Values estimated by a neural network for known or invented materials (not first-principles results)

With ML-r²SCAN, we obtain for YMg11Al (space group C2/m) a bulk modulus K of 43.8 GPa. With ML-r2SCAN+rVV10, we obtain for Zr20.8La18.4O43.7N17 glass (remark: a learned potential made the glass) an E_form of -3.10 eV/atom. Calculations on Al37.5Sr7.1O39.3N16.1 glass with an ML model of a learned potential yield a density of 3.28 g/cm^3. Calculations on a two-layer MgPTe3 slab with ML-r2SCAN+rVV10 (remark: this method failed a lab check) yield an ideal work of separation of 0.247 J/m^2. With ML-GGA-PBEsol, we obtain for RuOF (space group P2_1/m) an electrical resistivity at 300 K of 29.5 μΩ·cm. Calculations on Ta3Sc on amorphous HfO2 with ML-r²SCAN (remark: a learned potential made the glass; this method failed a lab check) yield an effective work function of the metal on the dielectric of 3.48 eV. Calculations on tetragonal Cu2ZnGeS4(001) with a cubic InP(110) overlayer with ML-r2SCAN+rVV10 (remark: this method failed a lab check) yield a work of separation W_sep of 0.60 J/m^2. With ML-r²SCAN, we obtain for a neutral Zn vacancy in MgZnGe2P4 (space group I-4) (Zn-rich) a formation energy E_f of 3.39 eV. With ML-HSE06+SOC, we obtain for GaP0.375Sb0.625/Zn0.5625Mg0.4375S0.4375Te0.5625 on In0.8125Ga0.1875As(110) (remark: this method failed a lab check) a conduction band offset of the second layer with respect to the first layer of 0.42 eV. With ML-PBEsol+U, we obtain for Ba3SrRu2O9 (space group P-3m1) (remark: without LO-TO splitting) a highest optical phonon frequency at Γ of 763 cm⁻¹. With ML-r2SCAN+rVV10, we obtain for tricalcium tungstate (Ca3WO6) (space group R3) a predicted bandgap energy of 3.89 eV. Calculations on aluminum-germanium-antimony-selenium glass (3 at.% Al, 36 at.% Ge, 7 at.% Sb and 54 at.% Se) with ML-r2SCAN+rVV10 (remark: a learned potential made the glass) yield an E_form of -0.19 eV/atom.